* monolayer SnSe/Ca<sub>2</sub>N interface: ML-r²SCAN+rVV10 work per unit area to rigidly separate the interface 2.29 J/m²
* monolayer BiOI/AuAl<sub>2</sub> (111) interface: ML-r²SCAN+rVV10 work per unit area to rigidly separate the interface 0.34 J/m²
* monolayer GeSe/graphite interface: ML-r²SCAN+rVV10 work per unit area to rigidly separate the interface 0.37 J/m²
* monolayer GaSe/AuAl<sub>2</sub> (111) interface: ML-r²SCAN+rVV10 work per unit area to rigidly separate the interface 0.35 J/m²
* monolayer ZrSe<sub>2</sub>/Y (10-10) interface: ML-r²SCAN+rVV10 work per unit area to rigidly separate the interface 2.38 J/m²
* monolayer WSi<sub>2</sub>N<sub>4</sub>/PdTe<sub>2</sub> interface: ML-r²SCAN+rVV10 work per unit area to rigidly separate the interface 0.27 J/m²
* monolayer MoSe<sub>2</sub>/Cd (10-10) interface: ML-r²SCAN+rVV10 work per unit area to rigidly separate the interface 0.43 J/m²
* monolayer PbI<sub>2</sub>/Mg (0001) interface: ML-r²SCAN+rVV10 work per unit area to rigidly separate the interface 0.19 J/m²
* monolayer GaTe/NiSi<sub>2</sub> (110) interface: ML-r²SCAN+rVV10 work per unit area to rigidly separate the interface 0.34 J/m²
* monolayer MoSi2N4 on Pb(110): ML-r²SCAN+rVV10 work per unit area to rigidly separate the interface 0.29 J/m²
* monolayer ZrS<sub>2</sub>/TiC (100) interface: ML-r²SCAN+rVV10 work per unit area to rigidly separate the interface 0.63 J/m²
* monolayer MoTe2 on Td-WTe2: ML-r²SCAN+rVV10 work per unit area to rigidly separate the interface 0.29 J/m²
* monolayer HfSe<sub>2</sub>/Cu (100) interface: ML-r²SCAN+rVV10 work per unit area to rigidly separate the interface 0.94 J/m²
* monolayer SnS<sub>2</sub>/In (101) interface: ML-r²SCAN+rVV10 work per unit area to rigidly separate the interface 0.61 J/m²
* monolayer WSi<sub>2</sub>N<sub>4</sub>/Ag (111) interface: ML-r²SCAN+rVV10 work per unit area to rigidly separate the interface 0.45 J/m²
* monolayer Bi<sub>2</sub>Se<sub>3</sub>/As (0001) interface: ML-r²SCAN+rVV10 work per unit area to rigidly separate the interface 0.28 J/m²
* monolayer HfSe2 on 1T-TaS2: ML-r²SCAN+rVV10 work per unit area to rigidly separate the interface 0.27 J/m²
* monolayer MoSSe (Se side down) on In(001): ML-r²SCAN+rVV10 work per unit area to rigidly separate the interface 0.41 J/m²
* monolayer MoTe<sub>2</sub>/NbC (100) interface: ML-r²SCAN+rVV10 work per unit area to rigidly separate the interface 0.74 J/m²
* monolayer PdS2 on graphite: ML-r²SCAN+rVV10 work per unit area to rigidly separate the interface 0.31 J/m²
* monolayer MoS<sub>2</sub>/Pt (111) interface: ML-r²SCAN+rVV10 work per unit area to rigidly separate the interface 1.22 J/m²
* monolayer WSe2 on IrO2(110): ML-r²SCAN+rVV10 work per unit area to rigidly separate the interface 0.52 J/m²
* monolayer MoSi<sub>2</sub>N<sub>4</sub>/Al (100) interface: ML-r²SCAN+rVV10 work per unit area to rigidly separate the interface 0.30 J/m²
* monolayer GaS/graphite interface: ML-r²SCAN+rVV10 work per unit area to rigidly separate the interface 0.28 J/m²